Estimated by a model fitted to DFT

- tetragonal ZrO₂ [P4₂/nmc, No. 137], interstitial C (Cᵢ) diffusion, charge state +4: estimated HSE06 migration barrier 1.46 eV
- ordered zincblende Si₀.₅Ge₀.₅ [F-43m, No. 216], interstitial Fe (Feᵢ) diffusion, charge state +3: ML-HSE06 migration barrier 0.95 eV
- orthorhombic Si₂N₂O [Cmc2₁, No. 36], interstitial I (Iᵢ) diffusion, charge state +1: estimated r2SCAN migration barrier 0.76 eV
- SiC [F-43m], Co migration by the vacancy mechanism, 3C, on Si's site, paired with a vacancy of Si, charge 0: ML-r2SCAN migration barrier 4.35 eV
- rutile TiO₂ [P4₂/mnm, No. 136], interstitial Pd (Pdᵢ) diffusion, charge state +4: ML-r2SCAN migration barrier 1.67 eV
- rocksalt MgO [Fm-3m, No. 225], interstitial Cu (Cuᵢ) diffusion, charge state 0: estimated r2SCAN migration barrier 0.3 eV
- hexagonal La₂O₃ [P-3m1, No. 164], interstitial Si (Siᵢ) diffusion, charge state -2: estimated r2SCAN migration barrier 1.21 eV
- zincblende BAs [F-43m, No. 216], interstitial Mn (Mnᵢ) diffusion, charge state +2: surrogate r2SCAN migration barrier 1.77 eV
- ZnSe [F-43m], Ni migration by the vacancy mechanism, zinc-blende, on Zn's site, paired with a vacancy of Zn, charge -3: estimated r2SCAN migration barrier 1.23 eV
- GeO2 [P42/mnm], Pt migration by the interstitial mechanism, rutile, charge +2: surrogate r2SCAN migration barrier 1.14 eV
- α-quartz SiO₂ [P3₂21, No. 154], interstitial C (Cᵢ) diffusion, charge state +2: estimated HSE06 migration barrier 1.59 eV
- wurtzite BeO [P6₃mc, No. 186], interstitial Pt (Ptᵢ) diffusion, charge state +2: ML-predicted r2SCAN migration barrier 1.68 eV
- monoclinic HfO₂ [P2₁/c, No. 14], vacancy-assisted diffusion of substitutional Fe on Hf sites, charge state 0: surrogate HSE06 migration barrier 3.29 eV
- ZrSiO4 [I41/amd], Br migration by the interstitial mechanism, zircon-type, charge +1: ML-predicted HSE06 migration barrier 0.29 eV
- rocksalt TiC [Fm-3m, No. 225], vacancy-assisted diffusion of substitutional Sn on C sites: ML-predicted r2SCAN migration barrier 5.38 eV
- bixbyite In₂O₃ [Ia-3, No. 206], interstitial Ni (Niᵢ) diffusion, charge state 0: ML-predicted r2SCAN migration barrier 0.99 eV
- SnO [P4/nmm], N migration by the interstitial mechanism, tetragonal, charge -3: ML-predicted r2SCAN migration barrier 1.19 eV
- diamond-cubic Si [Fd-3m, No. 227], vacancy-assisted diffusion of substitutional Zr on Si sites, charge state 0: ML-predicted r2SCAN migration barrier 2.35 eV
- CdTe [F-43m], Zr migration by the interstitial mechanism, zinc-blende, charge +2: estimated r2SCAN migration barrier 1.05 eV
- ordered crystalline InGaZnO₄ [P2/m, No. 10], interstitial Mn (Mnᵢ) diffusion, charge state +1: ML-r2SCAN migration barrier 0.46 eV
- zincblende InP [F-43m, No. 216], vacancy-assisted diffusion of substitutional Sr on In sites, charge state -4: ML-estimated HSE06 migration barrier 2.08 eV
- rhombohedral YOF [R-3m, No. 166], interstitial Au (Auᵢ) diffusion, charge state -1: ML-predicted r2SCAN migration barrier 1.46 eV
- zincblende BN [F-43m, No. 216], vacancy-assisted diffusion of substitutional Cl on N sites, charge state -1: estimated r2SCAN migration barrier 7.27 eV
- fcc Al [Fm-3m, No. 225], vacancy-assisted diffusion of substitutional F on Al sites: ML-predicted r2SCAN migration barrier 1.05 eV
- zincblende GaSb [F-43m, No. 216], interstitial Pd (Pdᵢ) diffusion, charge state +1: ML-estimated HSE06 migration barrier 0.27 eV
- bixbyite Sc₂O₃ [Ia-3, No. 206], vacancy-assisted diffusion of substitutional Te on O sites, charge state 0: ML-r2SCAN migration barrier 3.16 eV
- bixbyite Y₂O₃ [Ia-3, No. 206], interstitial B (Bᵢ) diffusion, charge state +1: ML-r2SCAN migration barrier 1.34 eV
- zincblende GaP [F-43m, No. 216], interstitial B (Bᵢ) diffusion, charge state 0: ML-estimated HSE06 migration barrier 0.96 eV
- wurtzite GaN [P6₃mc, No. 186], interstitial Fe (Feᵢ) diffusion, charge state 0: ML-r2SCAN migration barrier 0.96 eV
- bulk 2H-MoS₂ [P6₃/mmc, No. 194], interstitial Ta (Taᵢ) diffusion, charge state +1: surrogate HSE06 migration barrier 1.46 eV
- Rh [Fm-3m], Pd migration by the vacancy mechanism, fcc, on Rh's site, paired with a vacancy of Rh: surrogate r2SCAN migration barrier 1.8 eV
- rhombohedral LaAlO₃ [R-3c, No. 167], interstitial In (Inᵢ) diffusion, charge state +3: ML-estimated r2SCAN migration barrier 1.18 eV